Estimated by a model fitted to DFT

Crystal; Functional; Remark; Work of separation [J m-2]
P-31c Ti6O(0001) on P6/mmm ScB2(10-11); surrogate r2SCAN+rVV10; -; 3.71
orthorhombic ZrPtGe(001) grown on hexagonal InGaO3(10-10); surrogate r2SCAN+rVV10; this method failed a lab check: work of separation; 1.99
Fd-3m ZrW2(100) on Fm-3m RbI(100); surrogate r2SCAN+rVV10; this method failed a lab check: work of separation; 0.97
TiSi2(010) (Fddd) grown on orthorhombic BaBr2(001); surrogate r2SCAN+rVV10; this method failed a lab check: work of separation; 0.8
cubic NdHg(111) grown on cubic Co2MnSi(111); surrogate r2SCAN+rVV10; -; 3.29
Cd(0001)/rutile-type TiO2(110); surrogate r2SCAN+rVV10; this method failed a lab check: a work of adhesion's change between two substrates; 0.82
tetragonal SrZnF4(101) grown on orthorhombic SrBi2Ta2O9(110); surrogate r2SCAN+rVV10; -; 1.41
cubic Ni(111) grown on cubic NdPdBi(110); surrogate r2SCAN+rVV10; this method failed a lab check: work of separation; 2.51
P6422 TaSi2(0001) on Fm-3m CoSi2(111); surrogate r2SCAN+rVV10; -; 3.22
Al(111)/CaO(110); surrogate r2SCAN+rVV10; this method failed a lab check: a work of adhesion's change between two substrates; 1.73
tetragonal V3S(110) grown on cubic AuZn(111); surrogate r2SCAN+rVV10; -; 2.31
rhombohedral Ni3Se2(10-11) grown on rhombohedral NiS(11-20); surrogate r2SCAN+rVV10; -; 0.96
P-6m2 MoC(10-10) on Fd-3m NdMg2(110); surrogate r2SCAN+rVV10; -; 3.23
tetragonal Mo2B(101) grown on cubic TiRe(110); surrogate r2SCAN+rVV10; -; 5.64
hexagonal Ru7B3(0001) grown on cubic Al(111); surrogate r2SCAN+rVV10; -; 4.97
tetragonal CaGeN2(101) grown on rhombohedral LaAlO3(0001); surrogate r2SCAN+rVV10; -; 1.96
TaN(11-20) (P-6m2) grown on trigonal SnSe2(0001); surrogate r2SCAN+rVV10; this method failed a lab check: work of separation; 2.15
tetragonal TaAs(101) grown on rhombohedral TlBiTe2(0001); surrogate r2SCAN+rVV10; this method failed a lab check: work of separation; 0.68
Ni(111)/TiSi(001); surrogate r2SCAN+rVV10; this method has passed no lab check, and failed one on pairs that react; 3.85
cubic TbAs(100) grown on orthorhombic CaAg(001); surrogate r2SCAN+rVV10; -; 1.42
Fddd TiGe2(111) on P63/mmc AlTi4N3(0001); surrogate r2SCAN+rVV10; -; 3.84
R3c BiAlO3(11-20) on F-43m YNiSb(110); surrogate r2SCAN+rVV10; -; 2.21
F-43m ZnSe(110) on Pm-3m CsPbBr3(100); surrogate r2SCAN+rVV10; -; 0.36
tetragonal FePd(001) grown on tetragonal AlGaAs2(112) [zincblende (110)]; surrogate r2SCAN+rVV10; this method failed a lab check: work of separation; 2.22
cubic Lu2Ti2O7(110) grown on cubic TiNiSn(110); surrogate r2SCAN+rVV10; -; 1.39
hexagonal YSi2(10-10) grown on cubic Ca3PN(110); surrogate r2SCAN+rVV10; this method failed a lab check: work of separation; 1.16
Ta(110) on NaF(001) (rock salt structure); surrogate r2SCAN+rVV10; this method failed a lab check: a work of adhesion's change between two substrates; 0.46
orthorhombic Cu2GeTe3(010) grown on cubic TaN(100); surrogate r2SCAN+rVV10; -; 0.91
hexagonal Mg(10-11) grown on cubic NiAl(110); surrogate r2SCAN+rVV10; -; 2
orthorhombic Ti9Se2(010) grown on tetragonal InBi(001); surrogate r2SCAN+rVV10; -; 1.33
hexagonal Ti2GaN(10-11) grown on tetragonal TaO2(110); surrogate r2SCAN+rVV10; -; 1.87
Cu(111)/TiC(001); surrogate r2SCAN+rVV10; this method has passed no lab check, and failed one on pairs that react; 2.45